Estimates, from a fitted model

# ML-estimated formation energy [eV/atom]; ML-estimated mean atomic volume [Å³]; ML-estimated room-temperature thermal conductivity [W/(m K)]; ML-estimated highest zone-centre phonon frequency [cm^-1]
ErSbO4 (Fm-3m): -2.7, 12.44, 5.7, 782
Al3Co2I13: -0.64, 38.3, 0.78, 348
CrCu5Ru6: 0.11, 12.93, 26.1, 274
ZrCu2Te3: -0.61, 24.6, 1.43, 212
NaH2NO3 (P21/c): -0.9, 11.24, 1.40, 2574
SeAg2S4: -0.04, 22.4, 0.493, 447
Sm4Se3N2: -2.0, 23.8, 2.72, 422
Sc2AlIr9 (P6/mmm): -0.57, 14.98, 19.3, 309